{"compound": "CoSn2Si2", "space_group": "P-3m1, no. 164", "method": "ML-r²SCAN", "shear modulus μ [GPa]": 31.7}
{"compound": "NbCo2S4", "space_group": "Fd-3m, no. 227", "method": "ML-r²SCAN", "shear modulus μ [GPa]": 40.8}
{"compound": "InNb7N8", "space_group": "Fm-3m, no. 225", "method": "ML-r²SCAN", "shear modulus μ [GPa]": 114}
{"compound": "Ta6W3Re", "space_group": "P21/m", "method": "ML-r²SCAN", "shear modulus μ [GPa]": 87}
{"compound": "Mn3Mg", "space_group": "P2/m, no. 10", "method": "ML-r²SCAN", "shear modulus μ [GPa]": 43.3}
{"compound": "SrLiScMn3F12", "space_group": "R-3m, no. 166", "method": "ML-r2SCAN+U+rVV10", "shear modulus μ [GPa]": 28.5}
{"compound": "PtIn16Ga15As32", "space_group": "I41md", "method": "ML-r2SCAN+rVV10", "shear modulus μ [GPa]": 30.6}
{"compound": "Ni8PtSi2", "space_group": "R-3c, no. 167", "method": "ML-r²SCAN", "shear modulus μ [GPa]": 73}
{"compound": "Y6Bi17RuO36", "space_group": "P1, no. 1", "method": "ML-r²SCAN", "shear modulus μ [GPa]": 26.7}
{"compound": "MgZnIn2", "space_group": "Amm2, no. 38", "method": "ML-r²SCAN", "shear modulus μ [GPa]": 13.5}
{"compound": "Ga3Fe8Ni4Ir10Pd5", "space_group": "P1, no. 1", "method": "ML-r²SCAN", "shear modulus μ [GPa]": 89}
{"compound": "ZrO(SeO3)", "space_group": "Ima2, no. 46", "method": "ML-r²SCAN", "shear modulus μ [GPa]": 39.0}
{"compound": "ZrInSb", "space_group": "P4/nmm, no. 129", "method": "ML-r2SCAN+rVV10", "shear modulus μ [GPa]": 38.1}
{"compound": "TlCdO2", "space_group": "P4/mmm, no. 123", "method": "ML-r²SCAN", "shear modulus μ [GPa]": 39.3}
{"compound": "LaPb3Si4", "space_group": "Cmmm, no. 65", "method": "ML-r2SCAN+rVV10", "shear modulus μ [GPa]": 22.7}
{"compound": "Al18Ir2Rh", "space_group": "Cmmm, no. 65", "method": "ML-r²SCAN", "shear modulus μ [GPa]": 60}
{"compound": "Y2Cu2Al3", "space_group": "R-3m, no. 166", "method": "ML-r²SCAN", "shear modulus μ [GPa]": 52}
{"compound": "Ba9EuZn2Cu3Sn2", "space_group": "Cmmm, no. 65", "method": "ML-r²SCAN", "shear modulus μ [GPa]": 12.3}
{"compound": "NbVTeS", "space_group": "I4_1md, no. 109", "method": "ML-r2SCAN+rVV10", "shear modulus μ [GPa]": 64}
{"compound": "Ba3Ge2O7", "space_group": "I4/mmm", "method": "ML-GGA-PBEsol", "shear modulus μ [GPa]": 65}
{"compound": "La4Te3S4", "space_group": "C2/m", "method": "ML-r2SCAN+rVV10", "shear modulus μ [GPa]": 20.7}
{"compound": "Ni2Ta3N6", "space_group": "P6_3/mcm, no. 193", "method": "ML-r²SCAN", "shear modulus μ [GPa]": 91}
{"compound": "Sm2CoS2", "space_group": "I4/mmm, no. 139", "method": "ML-r²SCAN", "shear modulus μ [GPa]": 52}
{"compound": "Sc5P2S4", "space_group": "C2/m, no. 12", "method": "ML-r²SCAN", "shear modulus μ [GPa]": 59}